Rough figures, taken from calculations and perturbed at random

With approximate HSE06, we obtain for La substituting for Hf in Hf0.5Zr0.5O2 in hafnia's polar orthorhombic form, with Hf and Zr in alternate (001) planes (remark: the host may rearrange around La_Hf(+1); the host may rearrange around La_Hf(+2)) a transition level below conduction band (+2/+1) of 5.01 eV.

With approximate HSE06, we obtain for the In_Sn-In_Sn pair in rutile SnO2 a 0/-1 level relative to the VBM of 0.5 eV.

Calculations on substitutional In on the Ga sublattice diffusing with a Ga vacancy in charge state -3 in GaP (zinc-blende) with approximate HSE06 (remark: The r2SCAN search in 216 sites also met a path whose top is at only about 2.1 eV) yield a long-range migration barrier (in all three dimensions) of 2.27 eV.

With approximate HSE06, we obtain for Ta on Hf's site next to Y on Hf's site in baddeleyite-type HfO2 a binding energy (positive if they attract) (Ta_Hf(-1) + Y_Hf(-1) → Ta_Hf–Y_Hf(-2)) of 0.09 eV.

With approximate HSE06, we obtain for a copper atom occupying a zinc site in wurtzite ZnO (P63mc) (remark: at or just beyond a band edge in HSE06) a 0/-1 charge-state transition energy above the VBM of 2.98 eV.

With approximate HSE06, we obtain for the 1NN complex of a single Al vacancy with the Cl-on-O substitution in sapphire (Al2O3) (remark: Cl_O–v_Al can rearrange into a lower defect) a 0/-1 ionization level above the VBM of 1.64 eV.

Calculations on the Al interstitial [+1] in HfSiO4 (I41/amd) (zircon-type) with approximate r2SCAN yield a migration energy (in all three dimensions) of 1.6 eV.

Calculations on a nearest-neighbor pair of N replacing an As atom and a Ga atom occupying an As site in zinc-blende GaAs with approximate HSE06 (remark: at or just beyond a band edge in HSE06) yield a transition level below conduction band (+2/+1) of 1.09 eV.

Calculations on a nearest-neighbor pair of a N_C substitution and a N atom occupying a C site in 4H-SiC with approximate HSE06 yield a pair binding energy for a Fermi level at the conduction band's bottom of 0.16 eV.

With approximate HSE06, we obtain for the Nb_Mo-P_S complex in molybdenite (MoS2) (P63/mmc) a binding energy of the -1 complex of 0.22 eV.

Calculations on Si in place of one Ga atom beside Ge in place of one Ga atom in β-Ga2O3 with approximate HSE06 yield a neutral-state association energy of -0.54 eV.

Calculations on a complex of the Al_Zr substitutional defect and La occupying one Zr site at nearest-neighbour separation in monoclinic ZrO2 with approximate HSE06 (remark: the host may rearrange around Al_Zr–La_Zr(0)) yield a binding energy, neutral complex from neutral partners of 2.33 eV.

With approximate HSE06, we obtain for a V_La vacancy beside a N atom occupying an O site in hexagonal La2O3 (P-3m1) a ε(+2/+1) − E_V of 2.44 eV.

Calculations on a nearest-neighbor pair of a Sn_Si substitution and C substituting for Si in silicon with approximate HSE06 yield a neutral-state association energy of 0.68 eV.

Calculations on a complex of substitutional Hf on the Al sublattice and a vacancy on the O site in rhombohedral LaAlO3 with approximate HSE06 yield a defect-pair binding energy for Hf_Al(+1) + v_O(0) + e⁻ → Hf_Al–v_O(0) of 0.51 eV.

With approximate HSE06, we obtain for the nearest-neighbour pair of the Zr_Y substitutional defect and substitutional Ca on the Y site in bixbyite Y2O3 a E(+1/0) − E_VBM of -0.08 eV.

Calculations on an empty Te lattice site directly beside the Ag_Cd substitutional defect in zinc-blende CdTe with approximate HSE06 yield a ε(+1/-1) − E_V of 1.33 eV.

Calculations on a Sn atom occupying a Si site next to a Zr_Si substitution in α-quartz SiO2 with approximate HSE06 (remark: the host may rearrange around Sn_Si–Zr_Si(-1)) yield a binding energy (positive if they attract) (Fermi level at the conduction band's bottom) of -0.08 eV.

Calculations on the Be_B-V_As pair in zinc-blende BAs with approximate HSE06 (remark: Be_B–v_As(-1) can rearrange into a lower defect; Be_B–v_As can rearrange into a lower defect; v_As(0) can rearrange into a lower defect) yield a binding energy of the -1 complex of 1.63 eV.

With approximate HSE06, we obtain for Ni(i), q = 0 in fluorite CaF2 a diffusion barrier (in all three dimensions) of 0.65 eV.

With approximate HSE06, we obtain for a complex of a Be_B substitution and Be substituting for B in c-BN a fixed-charge binding energy for Be_B(-1) + Be_B(-1) + h⁺ → Be_B–Be_B(-1) of 0.33 eV.

Calculations on a single O interstitial as a nearest neighbour of P on the Ge sublattice in SiGe, ordered as zinc blende (the real alloy is random) with approximate HSE06 yield an equilibrium binding energy at the valence band's top of 0.09 eV.

Calculations on the Cu_Zn-V_Zn pair in charge state -3 in ZnTe (zinc-blende) with approximate r2SCAN (remark: The guest and the vacancy have formal charges of one sign, so they may repel, and be kept together only by the definition) yield a migration barrier (in all three dimensions) of 1.57 eV.

With approximate HSE06, we obtain for Co migration by the interstitial mechanism in LiTaO3 (R3c) (rhombohedral, charge +1, unpaired electrons: 2) a migration barrier (within the (0 0 1) plane) of 1.84 eV.

With approximate HSE06, we obtain for a Si atom occupying a Ga site paired with a Si atom occupying an In site in CuAu-type InGaAs2 (an ordered alloy) (remark: Si_Ga–Si_In(+2) can rearrange into a lower defect) a charge-neutral pair binding energy of -0.59 eV.

With approximate HSE06, we obtain for Ca at a site normally held by Ga in the first coordination shell of the In-on-Ga substitution in wurtzite GaN a binding energy (positive if they attract) (between neutral defects) of -0.07 eV.

Calculations on Zr(Rh) diffusing via V(Rh) in Rh (fcc) with approximate r2SCAN yield a diffusion barrier (in all three dimensions) of 1.62 eV.

With approximate HSE06, we obtain for the F_O-Na_Sn pair in litharge-type SnO a neutral binding energy of 0.83 eV.

Calculations on the Al_Ga-V_Ga pair in crystalline InGaZnO4, with Ga and Zn ordered in rows with approximate HSE06 (remark: Al_Ga–v_Ga can rearrange into a lower defect; v_Ga can rearrange into a lower defect) yield a binding energy of the -3 complex of -0.06 eV.

With approximate r2SCAN, we obtain for substitutional Mn on the Ni sublattice diffusing with a Ni vacancy in NiSi2 (Fm-3m) (fluorite-type) (remark: The final single points moved r2SCAN's barrier by +0.35 eV, so it depends on the k-points, or on which electronic state a run finds; In r2SCAN the search met a form with two or more host atoms on other elements' sites, 1.5 eV under the path's top; The r2SCAN search in 96 sites also met a path whose top is at only about 3.0 eV) a migration enthalpy (in all three dimensions) of 4.08 eV.

Calculations on Pd_int, q = +2 in rhombohedral YOF with approximate HSE06 (remark: In r2SCAN the search met a form with two or more host atoms on other elements' sites, 2.6 eV under the path's top; The r2SCAN search in 96 sites also met a path whose top is at only about 2.2 eV) yield a migration energy (within the (0 0 1) plane) of 2.7 eV.

Calculations on Si in place of one Al atom paired with a N atom at an interstitial site in wurtzite AlN with approximate HSE06 yield a defect-pair binding energy for Si_Al(+1) + N_i(+1) → Si_Al–N_i(+2) of -0.72 eV.